Properties predicted by machine learning for possibly hypothetical materials.

formula & space group & system & method & remark & result \\
\hline
CrAlScS₃ & P2₁/m & at 300 K & ML-DFT-r2SCAN & - & isotopically pure lattice thermal conductivity 2.70 W/(m K) \\
V₂Si & Fm3̄m & (210) surface plane & ML-DFT-r2SCAN & - & surface energy 2.31 J/m2 \\
Tc₇Ni₉ & I4/mmm & - & ML-DFT-r2SCAN & - & plasma frequency 3.80 eV \\
LiTcO₄ & I4̄ & (001) surface plane, from the bulk band edges & ML-DFT-HSE06 & - & ionization energy 9.69 eV \\
TiTa₂WRuGeC₃ & P4mm & - & ML-DFT-PBEsol & - & shear modulus 143 GPa \\
amorphous Zr₀.₃₉Sr₀.₂₂Si₀.₂Ba₀.₁₉O₁.₄₃N₀.₁₁ & - & - & ML-DFT-r2SCAN & a learned potential made the glass & static dielectric constant 14.8 \\
amorphous Si₀.₄₇Al₀.₃₅Sr₀.₁₈O₁.₃₉N₀.₁₇ & - & - & ML-DFT-r2SCAN & a learned potential made the glass & static dielectric constant 7.46 \\
Mg3ZnSe4 & P-43m & O on Mg's site & ML-r²SCAN+rVV10 with HSE06 band edges & further charges may be stable & transition level above valence band (0/-1) 1.89 eV \\
Tm₅S₇ & C2/m & (101) surface plane & ML-r²SCAN+rVV10 & - & surface energy 0.91 J/m2 \\
Lu₂TiO₅ & Cmcm & V_Ti center & ML-r²SCAN with HSE06 band edges & further charges may be stable & transition level above valence band (0/-1) 1.57 eV \\
monolayer HfS₂ on a Tl (101̄0) electrode & - & - & ML-r²SCAN+rVV10 with HSE06 band edges & this method failed a lab check & electron barrier 0.24 eV \\
amorphous Y₀.₆₉Si₀.₃₁O₀.₆₆N₀.₆₆ & - & - & ML-r²SCAN+rVV10 & a learned potential made the glass & Young's modulus 120 GPa \\
amorphous P₂O₅-Bi₂O₃-TiO₂ (30.5 mol% TiO₂ and 27.1 mol% Bi₂O₃, balance P₂O₅) & - & - & ML-r²SCAN+rVV10 & a learned potential made the glass & Young's modulus 57 GPa \\
Th(SO₄)(SeO₃) & P2₁/c & - & ML-r²SCAN+rVV10 & - & hole mass 7.1 m_e \\
amorphous Sb14Se69Te4S13 & - & - & ML-r²SCAN with HSE06's shift & a learned potential made the glass; this method failed a lab check & estimated Tauc gap 1.26 eV \\
Si/Si₀.₇₁₈₇₅Ge₀.₂₁₈₇₅Sn₀.₀₆₂₅ heterojunction on a (110) Ge substrate & - & - & ML-HSE06 + spin-orbit coupling & this method failed a lab check & electron barrier from the first layer into the second 0.20 eV \\